- PbLaRbS3 (Cmcm): ML-hybrid DFT (HSE06) reflectance below the gap 0.153
- CdKCsGe (#1): ML-r2SCAN shifted to the HSE06 gap onset of direct absorption at 10 per μm 1.51 eV
- CuPb2Rb3F9 (#12): ML-DFT (r2SCAN) distance to the next valence band of its spin 0.583 eV
- ZnBeS2 (I-42d): ML-DFT (r2SCAN) mean phonon frequency 304 cm-1
- HfV3CN3 (Pm-3m): ML-DFT (r2SCAN) mean interband ε2 from 800 to 2500 nm 32.4
- Rb2MgCdCl6 (R-3m): ML-r2SCAN with spin–orbit coupling conduction spin splitting 0.0 meV
- Tl2Zr7C6 (#166), neutral zirconium vacancy, Zr-rich: ML-DFT (r2SCAN) unrelaxed formation energy 6.2 eV
- WB2O6 (#15): ML-r2SCAN+rVV10 transverse sound speed 2.88 km/s